Properties predicted by machine learning for materials that may not exist (not calculations).

When La2Pd2In (space group P4/mbm) is calculated with ML-DFT (r2SCAN), the specific isochoric heat capacity cv at T = 298 K is 0.204 J g⁻¹ K⁻¹.